Estimates, from a fitted model

# ML-estimated band gap [electron volts]; ML-estimated shear modulus [gigapascals]
Rb3Ba2Co2P3O13 = 3.64 28.4
Eu2NiZnO6 = 1.50 61
Y2S0.6Te0.4O2 = 3.06 53
Rb1.56Ni0.39Ti7.61O16 = 2.79 62
CrH9CSe2NO10 = 3.14 13.0
ZnH2C2I2W = 2.53 11.3
Sr0.4Ba0.6ScAgS3 = 2.19 33.3
Mg0.92Mn0.08O = 5.39 117
CuCr0.53Ti1.47S4 = 0.25 37.5
Sr3Se3BrO8 = 4.32 24.9
Sm4GaRuO9 = 1.76 62
BaLa2BeZnSe6 = 2.28 28.1
Sr7Nb4Te3O26 = 3.49 61
C7H5GaO5Ca = 4.22 13.1
Cd0.76Mg0.24Te = 1.91 13.4
Sn0.98Nb0.02O2 = 3.88 101
AgLaGeTe4 (P21/c) = 0.73 15.7
Ba6Fe2Ge2O13 = 2.73 38.0
K2Ba3Cr6NiO23 = 1.65 20.0
Rb2LiScCl6 (Fm-3m) = 5.79 13.2
Al6Hg32S21 = 1.48 13.2
La0.97Ce0.03I3 = 3.20 12.1
Si(SO3)2 = 6.77 22.4
Rb2BaSnS4 = 3.30 11.5